Estimated by a model fitted to DFT

With estimated HSE06 hybrid DFT, we obtain for a defect pair of a nitrogen-for-oxygen substitution and a sulfur-for-oxygen substitution (N_O–S_O) in wurtzite beryllium oxide a binding energy (positive if they attract) (N_O(+1) + S_O(+2) → N_O–S_O(+3)) of 0.66 eV.
Calculations on a defect pair of a hafnium-for-gallium substitution and a magnesium-for-gallium substitution (Hf_Ga–Mg_Ga) in zinc-blende gallium arsenide (F-43m) with ML-HSE06 hybrid DFT yield a binding energy (positive if they attract) (Hf_Ga(+1) + Mg_Ga(-1) → Hf_Ga–Mg_Ga(0)) of 0.31 eV.
Calculations on a defect pair of a lutetium-for-hafnium substitution and a nitrogen-for-oxygen substitution (Lu_Hf–N_O) in monoclinic hafnium oxide with estimated HSE06 hybrid DFT yield a binding energy (positive if they attract) (Lu_Hf(-1) + N_O(+5) → Lu_Hf–N_O(+4)) of 1.4 eV.
Calculations on a defect pair of a phosphorus-for-selenium substitution and a silicon-for-zinc substitution (P_Se–Si_Zn) in sphalerite zinc selenide with surrogate HSE06 hybrid DFT yield a binding energy (positive if they attract) (between neutral defects) of 2.8 eV.
Calculations on a defect pair of a hafnium-for-aluminum substitution and a manganese-for-aluminum substitution (Hf_Al–Mn_Al) in wurtzite aluminum nitride with ML-estimated HSE06 hybrid DFT yield a binding energy (positive if they attract) (Hf_Al(+1) + Mn_Al(+2) → Hf_Al–Mn_Al(+3)) of -1.06 eV.
Calculations on Na on La's site next to interstitial Mn in hexagonal La2O3 (P-3m1) with estimated HSE06 hybrid DFT yield a binding energy (positive if they attract) (Na_La(-1) + Mn_i(+4) → Na_La–Mn_i(+3)) of 2.32 eV.
With surrogate HSE06 hybrid DFT, we obtain for a defect pair of a calcium-for-aluminum substitution and an iron-for-aluminum substitution (Ca_Al–Fe_Al) in alpha-alumina (R-3c) a binding energy (positive if they attract) (Ca_Al(+1) + Fe_Al(+1) → Ca_Al–Fe_Al(+2)) of 0.47 eV.
Calculations on a defect pair of a lithium-for-gallium substitution and a zirconium-for-gallium substitution (Li_Ga–Zr_Ga) in wurtzite gallium nitride with ML-HSE06 hybrid DFT yield a binding energy (positive if they attract) (Li_Ga(0) + Zr_Ga(+1) → Li_Ga–Zr_Ga(+1)) of 0.28 eV.
With ML-estimated HSE06 hybrid DFT, we obtain for a defect pair of a tungsten-for-silicon substitution and an yttrium-for-carbon substitution (W_Si–Y_C) in β-silicon carbide a binding energy (positive if they attract) (W_Si(+1) + Y_C(0) → W_Si–Y_C(+1)) of 2.15 eV.
With surrogate HSE06 hybrid DFT, we obtain for a defect pair of a magnesium-for-scandium substitution and a sodium interstitial defect (Mg_Sc–Na_i) in cubic scandium oxide (Ia-3) a binding energy (positive if they attract) (Mg_Sc(-1) + Na_i(+1) → Mg_Sc–Na_i(0)) of 0.59 eV.
Calculations on a defect pair of a titanium vacancy defect and a cobalt interstitial defect (v_Ti–Co_i) in tetragonal strontium titanate with ML-predicted HSE06 hybrid DFT yield a binding energy (positive if they attract) (Fermi level at the conduction band's bottom) of 1.01 eV.
With ML-HSE06 hybrid DFT, we obtain for C on O's site next to interstitial H in anatase TiO2 (I41/amd) a binding energy (positive if they attract) (C_O(+4) + H_i(+1) → C_O–H_i(+5)) of 0.03 eV.
With ML-HSE06 hybrid DFT, we obtain for a defect pair of a chromium interstitial defect and a chromium interstitial defect (Cr_i–Cr_i) in diamond cubic silicon a binding energy (positive if they attract) (Cr_i(+1) + Cr_i(+1) → Cr_i–Cr_i(+2)) of 0.21 eV.
With estimated HSE06 hybrid DFT, we obtain for a defect pair of a bromine-for-nitrogen substitution and a zinc-for-silicon substitution (Br_N–Zn_Si) in β-silicon nitride a binding energy (positive if they attract) (Br_N(+2) + Zn_Si(-2) → Br_N–Zn_Si(0)) of 3.27 eV.
With estimated HSE06 hybrid DFT, we obtain for a defect pair of a boron-for-gallium substitution and a magnesium-for-gallium substitution (B_Ga–Mg_Ga) in CuAu-type In0.5Ga0.5As (ordered alloy structure) a binding energy (positive if they attract) (B_Ga(0) + Mg_Ga(-1) → B_Ga–Mg_Ga(-1)) of 0.07 eV.
Calculations on a defect pair of a magnesium-for-molybdenum substitution and an oxygen-for-sulfur substitution (Mg_Mo–O_S) in molybdenite (molybdenum disulfide) (P6_3/mmc) with ML-estimated HSE06 hybrid DFT yield a binding energy (positive if they attract) (Mg_Mo(-1) + O_S(0) → Mg_Mo–O_S(-1)) of 0.74 eV.
With ML-HSE06 hybrid DFT, we obtain for a defect pair of a chlorine-for-oxygen substitution and a tellurium-for-oxygen substitution (Cl_O–Te_O) in beta-gallium oxide (C2/m) a binding energy (positive if they attract) (Cl_O(+1) + Te_O(+4) → Cl_O–Te_O(+5)) of -0.77 eV.
With ML-estimated HSE06 hybrid DFT, we obtain for a defect pair of substitutional beryllium and substitutional hafnium (Be_C–Hf_C) in carbon (C) (Fd-3m) a binding energy (positive if they attract) (Be_C(0) + Hf_C(+1) → Be_C–Hf_C(+1)) of 5.22 eV.
Calculations on a defect pair of a scandium-for-silicon substitution and an oxygen interstitial (Sc_Si–O_i) in α-quartz silica with ML-HSE06 hybrid DFT yield a binding energy (positive if they attract) (Sc_Si(-1) + O_i(-2) → Sc_Si–O_i(-3)) of -0.97 eV.
Calculations on a defect pair of substitutional sulfur and a lithium interstitial defect (S_Ge–Li_i) in diamond-cubic germanium (Fd-3m) with ML-HSE06 hybrid DFT yield a binding energy (positive if they attract) (S_Ge(0) + Li_i(+1) → S_Ge–Li_i(+1)) of 0.61 eV.
With ML-estimated HSE06 hybrid DFT, we obtain for Al on W's site next to Ge on W's site in 2H-WS2 (P63/mmc) a binding energy (positive if they attract) (Al_W(-2) + Ge_W(-1) → Al_W–Ge_W(-3)) of -0.49 eV.
With ML-predicted HSE06 hybrid DFT, we obtain for a defect pair of a calcium-for-boron substitution and a hafnium-for-boron substitution (Ca_B–Hf_B) in h-boron nitride a binding energy (positive if they attract) (Ca_B(-1) + Hf_B(-1) → Ca_B–Hf_B(-2)) of 0.39 eV.
With surrogate HSE06 hybrid DFT, we obtain for As on Ge's site next to Sn on Ge's site in rutile GeO2 (P42/mnm) a binding energy (positive if they attract) (Fermi level at the valence band's top) of 0.03 eV.
With ML-predicted HSE06 hybrid DFT, we obtain for a defect pair of an aluminum-for-tin substitution and a silicon-for-tin substitution (Al_Sn–Si_Sn) in α-tin monoxide a binding energy (positive if they attract) (Al_Sn(0) + Si_Sn(0) → Al_Sn–Si_Sn(0)) of 0.1 eV.